Estimates from a network trained on simulations for materials that may not exist.

Calculations on tetragonal Rb2HgO2 (001) deposited on cubic PrN (100) with ML-r2SCAN+rVV10 (remark: this method failed a lab check) yield an ideal work of separation of 0.44 J m-2. Calculations on Pnma PtSi(011) on P4mm BaTiO3(210) with ML-r2SCAN+rVV10 (remark: this method failed a lab check) yield an ideal work of separation of 1.72 J m-2. With ML-r2SCAN+rVV10, we obtain for orthorhombic MoP2 (010) deposited on cubic Nb3Ge (110) (remark: this method failed a lab check) an ideal work of separation of 4.01 J m-2. Calculations on cation-ordered rock-salt Li3NbO4 (100) deposited on orthorhombic PbZrO3 (100) with ML-r2SCAN+rVV10 (remark: this method failed a lab check) yield an ideal work of separation of 0.69 J m-2. Calculations on Fm-3m BaS(100) on P-6m2 WN(0001) with ML-r2SCAN+rVV10 (remark: this method failed a lab check) yield an ideal work of separation of 1.74 J m-2. With ML-r2SCAN+rVV10, we obtain for cubic Si (100) deposited on cubic BeSe (110) (remark: this method failed a lab check) an ideal work of separation of 0.85 J m-2. Calculations on I4/m Ga2Te5(121) on P63/mmc MoTe2(0001) with ML-r2SCAN+rVV10 (remark: this method failed a lab check) yield an ideal work of separation of 0.28 J m-2. With ML-r2SCAN+rVV10, we obtain for fcc Rh (111) deposited on orthorhombic BiVO4 (001) (remark: this method failed a lab check) an ideal work of separation of 1.30 J m-2. With ML-r2SCAN+rVV10, we obtain for SiO2 (100) [P41212] deposited on cubic NdSe (100) (remark: this method failed a lab check) an ideal work of separation of 2.26 J m-2. With ML-r2SCAN+rVV10, we obtain for tetragonal WSi2 (101) deposited on monoclinic ZrSe3 (001) (remark: this method failed a lab check) an ideal work of separation of 0.79 J m-2. With ML-r2SCAN+rVV10, we obtain for orthorhombic InBr (010) deposited on hexagonal AlN (10-10) (remark: this method failed a lab check) an ideal work of separation of 0.91 J m-2. Calculations on tetragonal AlInP2 (001) [zincblende (100)] deposited on cubic YZn (100), fit 2 with ML-r2SCAN+rVV10 (remark: this method failed a lab check) yield an ideal work of separation of 2.67 J m-2. With ML-r2SCAN+rVV10, we obtain for I-42d CdSnP2(110) on P42/mnm MnF2(100) (remark: this method failed a lab check) an ideal work of separation of 0.62 J m-2. Calculations on kagome CoSn (0001) deposited on orthorhombic OsP2 (101) with ML-r2SCAN+rVV10 (remark: this method failed a lab check) yield an ideal work of separation of 3.64 J m-2. With ML-r2SCAN+rVV10, we obtain for rhombohedral BaSnF6 (01-12) deposited on cubic CuBr (110) (remark: this method failed a lab check) an ideal work of separation of 0.21 J m-2. With ML-r2SCAN+rVV10, we obtain for InSe (0001) [P63/mmc] deposited on orthorhombic BaZnOS (011), fit 3 (remark: this method failed a lab check) an ideal work of separation of 0.28 J m-2.